# Machine-learning estimates for known or invented materials (not simulated directly)

When InHo$_{3}$S$_{6}$ in Cmc2$_{1}$, No. 36 is calculated with ML-DFT-r2SCAN, the ionic part of the relative permittivity is 8.
When Ni$_{2}$MgO$_{3}$ in Cc, No. 9 is calculated with ML-r2SCAN and r2SCAN+rVV10, the ionic part of the relative permittivity is 5.
When Hf$_{2}$N$_{2}$S in P$\bar{4}$, No. 81 is calculated with ML-DFT-r2SCAN, the ionic part of the relative permittivity is 16.
When MgCu$_{2}$SiS$_{4}$ in I$\bar{4}$2m, No. 121 is calculated with ML-DFT-r2SCAN, the ionic part of the relative permittivity is 2.0.
When InCdSbTe in R3m, No. 160 is calculated with ML-r2SCAN and r2SCAN+rVV10, the ionic part of the relative permittivity is 2.7.
We ran ML-r2SCAN+U and HSE06 on ZrMgCa$_{3}$O$_{6}$ in R$\bar{3}$c, No. 167 and found that its ionic part of the relative permittivity is 18.
We ran ML-DFT-r2SCAN on Al$_{2}$Mg$_{2}$CaN$_{4}$ in P2/c, No. 13 and found that its ionic part of the relative permittivity is 10.
When Sm2Ge2O7 in P43212 is calculated with ML-DFT-r2SCAN, the ionic part of the relative permittivity is 8.
When gadolinium digermanate (Gd$_{2}$Ge$_{2}$O$_{7}$) in P1, No. 1 is calculated with ML-r2SCAN and HSE06, the ionic part of the relative permittivity is 11.
We ran ML-DFT-r2SCAN on YKO$_{2}$ in R$\bar{3}$m, No. 166 and found that its ionic part of the relative permittivity is 10.
When potassium bismuth double tungstate (KBiW$_{2}$O$_{8}$) in C2/m, No. 12 is calculated with ML-DFT-r2SCAN, the ionic part of the relative permittivity is 23.
When tellurium disulfide (TeS$_{2}$) in P2$_{1}$, No. 4 is calculated with ML-r2SCAN and r2SCAN+rVV10, the ionic part of the relative permittivity is 2.2.
When Ga2TiO4 in P2/m is calculated with ML-DFT-r2SCAN, the ionic part of the relative permittivity is 17.
When Ba4Bi2Se in I-42d is calculated with ML-r2SCAN and r2SCAN+rVV10, the ionic part of the relative permittivity is 11.
We ran ML-DFT-r2SCAN on Si31P2Se31S32 in P1 and found that its ionic part of the relative permittivity is 1.8.
We ran ML-DFT-r2SCAN on HfCO$_{4}$ in I4$_{1}$/amd, No. 141 and found that its ionic part of the relative permittivity is 8.
When BaZrI$_{6}$O$_{18}$ in P$\bar{1}$, No. 2 is calculated with ML-DFT-r2SCAN, the ionic part of the relative permittivity is 12.
We ran ML-r2SCAN and r2SCAN+rVV10 on Tl6SeBr4 in P4/mnc and found that its ionic part of the relative permittivity is 14.
When CrCaPbF$_{7}$ in P2$_{1}$/c, No. 14 is calculated with ML-r2SCAN+U and HSE06, the ionic part of the relative permittivity is 9.
We ran ML-r2SCAN+rVV10 and HSE06 on RhK$_{2}$OBr$_{5}$ in Cmcm, No. 63 and found that its ionic part of the relative permittivity is 3.6.
When Ge$_{7}$Te$_{10}$ in R32, No. 155 is calculated with ML-r2SCAN and r2SCAN+rVV10, the ionic part of the relative permittivity is 5.
We ran ML-DFT-r2SCAN on MgAg$_{2}$SiO$_{4}$ in I$\bar{4}$, No. 82 and found that its ionic part of the relative permittivity is 5.
We ran ML-r2SCAN and r2SCAN+rVV10 on AlAsS$_{3}$ in Cmc2$_{1}$, No. 36 and found that its ionic part of the relative permittivity is 23.
We ran ML-DFT-r2SCAN on Cu4HfS4 in I-42m and found that its ionic part of the relative permittivity is 1.3.
When Ca5B4O10F2 in C2/c is calculated with ML-DFT-r2SCAN, the ionic part of the relative permittivity is 7.
We ran ML-DFT-r2SCAN on TiPb$_{4}$O$_{6}$ in Cc, No. 9 and found that its ionic part of the relative permittivity is 16.
When RbDyZnTe3 in Cmcm is calculated with ML-r2SCAN and r2SCAN+rVV10, the ionic part of the relative permittivity is 6.
When HgMgCa$_{4}$S$_{6}$ in I4$_{1}$md, No. 109 is calculated with ML-r2SCAN and r2SCAN+rVV10, the ionic part of the relative permittivity is 15.
We ran ML-DFT-r2SCAN on Ga$_{6}$ScLiSr$_{3}$O$_{14}$ in P$\bar{3}$m1, No. 164 and found that its ionic part of the relative permittivity is 11.
When Sm$_{2}$SiO$_{4}$TiN$_{2}$ in P$\bar{1}$, No. 2 is calculated with ML-DFT-r2SCAN, the ionic part of the relative permittivity is 21.
When cupric dichromate (CuCr$_{2}$O$_{7}$) in P2$_{1}$, No. 4 is calculated with ML-DFT-r2SCAN, the ionic part of the relative permittivity is 3.6.
When ZrMgNd$_{2}$O$_{6}$ in P2$_{1}$/c, No. 14 is calculated with ML-r2SCAN+U and HSE06, the ionic part of the relative permittivity is 17.